These calculated values have been blurred a little, so none is exact.

The entry for In for Ge in plane 4 (site 3, with 3 Ge and 1 Si as neighbours) at a contact of amorphous Ti0.50(Si,Ge)0.50 on Si0.5Ge0.5, sample 3 records the approximate HSE06 with spin–orbit coupling segregation energy from the bulk as -0.21 eV.
The table lists the approximate r2SCAN (Ansatz, unrelaxed) segregation energy from the bulk for B_Si on the film side of the a-Ti0.50(Si,Ge)0.50/Si0.5Ge0.5 contact (wide sample 9, site 4, neighbors: 3 Ti + 1 Ge + 2 Si) as about -0.3 eV.
Q: What is the approximate r2SCAN (VASP, relaxed) segregation energy from the bulk for wide model 6 of the a-Ti0.50Si0.50/Si interface with Sb_Si in plane 4 (site 6, 4 Si in the first shell)? A: about -0.36 eV.
Within the approximate r2SCAN (VASP, relaxed) approximation, the segregation energy from the bulk for the Si/amorphous Ti0.50Si0.50 interface (sample 14) with Sb in place of Si at site 3 of layer 2 (neighboring atoms: 2 Ti and 4 Si) takes the value about -0.8 eV.
Result for substitutional S on Ge site 2 (2 Ni and 3 Ge neighbors) in the film of the amorphous Ni0.50Ge0.50/Ge contact (sample 3), approximate HSE06 with spin–orbit coupling level, segregation energy from the bulk: -2.00 eV.
At the approximate HSE06 with spin–orbit coupling level, the segregation energy from the bulk for the Si/amorphous Ti0.50Si0.50 interface (sample 23) with In in place of Si at site 4 of layer 3 (neighboring atoms: 1 Ti and 4 Si) is -1.10 eV.
Note on Al_Si at the a-Ni0.50Si0.50/Si contact (plane 3, site 3, 4 Si neighbours, sample 4): segregation energy from the bulk with approximate r2SCAN (VASP, unrelaxed, k points: 4) is about -0.18 eV.
In this work, the segregation energy from the bulk for a-Ti0.50(Si,Ge)0.50/Si0.5Ge0.5 interface model 7 with As_Ge in plane 1 (site 2, first shell of 2 Ge and 2 Si) at the approximate r2SCAN (VASP, relaxed, k points: 4) level is -0.69 eV.
Note that the approximate HSE06 with spin–orbit coupling segregation energy from the bulk for substitutional S on Si site 1 (1 Ge and 3 Si neighbors) in layer 2 of the a-Ti0.33(Si,Ge)0.67/Si0.5Ge0.5 interface (sample 4) is -1.35 eV.
With the approximate r2SCAN (Ansatz, unrelaxed) functional, the segregation energy from the bulk for B for Ge in plane 2 (site 3, with 1 Ge and 3 Si as neighbours) at a contact of amorphous Ti0.33(Si,Ge)0.67 on Si0.5Ge0.5, sample 1 works out to -0.25 eV.
Method: approximate HSE06 with spin–orbit coupling; property: segregation energy from the bulk; structure: substitutional Ga on Si site 2 (2 Ge and 2 Si neighbors) in layer 2 of the a-Ni0.50(Si,Ge)0.50/Si0.5Ge0.5 interface (sample 1); value: -0.5 eV.
The segregation energy from the bulk for B for Si in plane 3 (site 1, with 1 Ge and 3 Si as neighbours) at a contact of amorphous Ti0.50(Si,Ge)0.50 on Si0.5Ge0.5, sample 13, according to approximate HSE06 with spin–orbit coupling, is about -0.58 eV.
Approximate r2SCAN (Ansatz, on VASP's structure) predicts the segregation energy from the bulk for Si0.5Ge0.5 contacted by amorphous Ti0.50(Si,Ge)0.50 (wide sample 6) with As in place of Ge at site 6 of plane 4 (neighboring atoms: 2 Ge, 2 Si) to be -0.6 eV.
Property: segregation energy from the bulk; system: Sb_i in the a-Ti0.50Si0.50 layer of a contact to Si (site 1, coordination 2 Ti + 8 Si, sample 4); approximate r2SCAN (VASP, relaxed, spin orbit: False) value: 0.41 eV.
The approximate HSE06 (VASP, unrelaxed) functional places the segregation energy from the bulk for the Si/amorphous Ti0.50Si0.50 interface (sample 6) with Ga in place of Si at site 3 of layer 1 (neighboring atoms: 4 Ti and 2 Si) at -1.1 eV.
